Surrogate-model predictions

## rock-salt magnesium oxide, Al–Zn defect pair (Al<sub>Mg</sub>–Zn<sub>Mg</sub>)
ML-estimated HSE06 results
remark: shallow levels aren't counted
transition level above valence band (+1/0): 5.89 eV

## C-type scandium oxide, N–Re defect pair (N<sub>O</sub>–Re<sub>Sc</sub>)
ML-estimated HSE06 results
remark: shallow levels aren't counted
transition level above valence band (+3/+2): 0.97 eV

## alpha-quartz silica, B–Cr defect pair (B<sub>Si</sub>–Cr<sub>i</sub>)
ML-estimated HSE06 results
remark: shallow levels aren't counted
transition level above valence band (0/-1): 6.2 eV

## 2H-tungsten diselenide, C–N defect pair (C<sub>Se</sub>–N<sub>Se</sub>)
ML-predicted HSE06 results
remark: shallow levels aren't counted
transition level above valence band (-2/-3): 1.42 eV

## h-BN in P63/mmc, Mo on B's site next to Re on B's site
ML-estimated HSE06 results
remark: shallow levels aren't counted
transition level above valence band (+2/+1): 2.02 eV

## diamond cubic silicon in No. 227, Co interstitial paired with the vanadium interstitial
ML-estimated HSE06 results
remark: shallow levels aren't counted
transition level above valence band (+1/0): 0.75 eV

## α-alumina in No. 167, Y–H defect pair (Y<sub>Al</sub>–H<sub>i</sub>)
estimated HSE06 results
remark: shallow levels aren't counted
transition level above valence band (+1/-1): 5.42 eV

## wurtzite aluminum nitride, As–Y defect pair (As<sub>N</sub>–Y<sub>Al</sub>)
ML-predicted HSE06 results
remark: shallow levels aren't counted
transition level above valence band (+2/+1): 1.02 eV

## monoclinic hafnium oxide, Lu–Te defect pair (Lu<sub>Hf</sub>–Te<sub>O</sub>)
estimated HSE06 results
remark: shallow levels aren't counted
transition level above valence band (+7/+5): 0.55 eV

## rhombohedral lanthanum aluminate in No. 167, B–Se defect pair (B<sub>Al</sub>–Se<sub>O</sub>)
ML-HSE06 results
remark: shallow levels aren't counted
transition level above valence band (+6/+4): 0.21 eV

## cubic diamond (carbon), O–Sb defect pair (O<sub>C</sub>–Sb<sub>C</sub>)
ML-HSE06 results
remark: shallow levels aren't counted
transition level above valence band (0/-1): 3.58 eV

## wurtzite gallium nitride, Hf–vacancy defect pair (Hf<sub>Ga</sub>–V<sub>Ga</sub>)
ML-HSE06 results
remark: shallow levels aren't counted
transition level above valence band (-1/-2): 1.83 eV

## Si2N2O in Cmc21, Mn on Si's site next to Sc on Si's site
surrogate HSE06 results
remark: shallow levels aren't counted
transition level above valence band (-2/-3): 4.9 eV

## 4H-silicon carbide, Be dopant on a Si site paired with a vanadium dopant on a Si site
estimated HSE06 results
remark: shallow levels aren't counted
transition level above valence band (0/-1): 0.65 eV

## molybdenite (molybdenum disulfide) in No. 194, Mg–Na defect pair (Mg<sub>Mo</sub>–Na<sub>Mo</sub>)
ML-HSE06 results
remark: shallow levels aren't counted
transition level above valence band (-2/-3): 1.17 eV

## zinc-blende indium phosphide in No. 216, O–Cu defect pair (O<sub>P</sub>–Cu<sub>i</sub>)
surrogate HSE06 results
remark: shallow levels aren't counted
transition level above valence band (+1/0): 0.94 eV

## A-lanthanum oxide, B–C defect pair (B<sub>La</sub>–C<sub>La</sub>)
ML-HSE06 results
remark: shallow levels aren't counted
transition level above valence band (+3/+2): 0.68 eV

## wurtzite zinc oxide, Fe–Ga defect pair (Fe<sub>Zn</sub>–Ga<sub>Zn</sub>)
ML-estimated HSE06 results
remark: shallow levels aren't counted
transition level above valence band (+2/+1): 1.32 eV

## bixbyite In2O3 in Ia-3, La on In's site next to interstitial vanadium (V, which isn't a vacancy)
estimated HSE06 results
remark: shallow levels aren't counted
transition level above valence band (+2/+1): 2.32 eV

## rutile tin dioxide, Sc–Ti defect pair (Sc<sub>Sn</sub>–Ti<sub>Sn</sub>)
ML-estimated HSE06 results
remark: shallow levels aren't counted
transition level above valence band (0/-1): 1.01 eV

## rutile titanium dioxide in No. 136, Li–Nb defect pair (Li<sub>Ti</sub>–Nb<sub>Ti</sub>)
ML-HSE06 results
remark: shallow levels aren't counted
transition level above valence band (0/-2): 0.79 eV

## CuAu-I ordered InGaAs2 in P-4m2, Ca on In's site next to Zn on Ga's site, an ordered alloy
surrogate HSE06 results
remark: shallow levels aren't counted
transition level above valence band (-1/-2): 0.26 eV

## rutile germanium dioxide in No. 136, Be–F defect pair (Be<sub>Ge</sub>–F<sub>i</sub>)
ML-predicted HSE06 results
remark: shallow levels aren't counted
transition level above valence band (+1/0): 0.54 eV

## antiferrodistortive strontium titanate, As–Si defect pair (As<sub>O</sub>–Si<sub>Sr</sub>)
ML-estimated HSE06 results
remark: shallow levels aren't counted
transition level above valence band (+5/+3): 1.72 eV

## zinc-blende aluminum arsenide, Te–F defect pair (Te<sub>As</sub>–F<sub>i</sub>)
surrogate HSE06 results
remark: shallow levels aren't counted
transition level above valence band (+2/0): 0.14 eV

## zinc-blende Si<sub>0.5</sub>Ge<sub>0.5</sub>, O–F defect pair (O<sub>Ge</sub>–F<sub>i</sub>), ordered alloy
ML-HSE06 results
remark: shallow levels aren't counted
transition level above valence band (+1/0): 0.85 eV

## zinc-blende ZnSe, Fe–Ti defect pair (Fe<sub>Zn</sub>–Ti<sub>Zn</sub>)
ML-predicted HSE06 results
remark: shallow levels aren't counted
transition level above valence band (+2/+1): 0.97 eV

## cubic Y2O3 in Ia-3, interstitial Ni next to interstitial Ni
ML-HSE06 results
remark: shallow levels aren't counted
transition level above valence band (0/-1): 5.28 eV

## calcium fluoride in No. 225, Zr–Cu defect pair (Zr<sub>Ca</sub>–Cu<sub>i</sub>)
surrogate HSE06 results
remark: shallow levels aren't counted
transition level above valence band (+1/0): 7.68 eV

## tetragonal tin monoxide, Nb–Zn defect pair (Nb<sub>Sn</sub>–Zn<sub>Sn</sub>)
surrogate HSE06 results
remark: shallow levels aren't counted
transition level above valence band (+1/0): 0.12 eV

## monoclinic zirconia in No. 14, P–F defect pair (P<sub>Zr</sub>–F<sub>i</sub>)
surrogate HSE06 results
remark: shallow levels aren't counted
transition level above valence band (-2/-4): 5.11 eV

## zinc-blende GaAs in F-43m, Si on As's site next to interstitial Ni
surrogate HSE06 results
remark: shallow levels aren't counted
transition level above valence band (+1/0): 0.38 eV